Approximate values from a learned model for real and hypothetical materials:

compound & functional & remark & CBO (GaAs0.8125P0.1875 relative to In0.9375Al0.0625As0.5P0.5) [eV] \\
\hline
In0.9375Al0.0625As0.5P0.5/GaAs0.8125P0.1875 on GaAs(001) & ML-HSE06 with spin–orbit coupling & this method failed a lab check & 0.4 \\